Estimated by a model fitted to DFT

Mo3B2(201) (P4/mbm)/LiZnN(110) (F-43m) junction | ML-predicted r²SCAN+rVV10 (remark: this method failed a lab check: work of separation) | work of separation (WoS): 2.96 J/m^2
PtGe(011) (Pnma)/Pd4Se(110) (P-421c) junction | ML-predicted r²SCAN+rVV10 | work of separation (WoS): 3.01 J/m^2